Estimated by a model fitted to DFT

ML-HSE06 run on monoclinic zirconia (space group #14), Ta_{Zr}–Ti_{Zr} center (remark: shallow levels aren't counted) finished: donor level (+/0) above E_v = 3.51 eV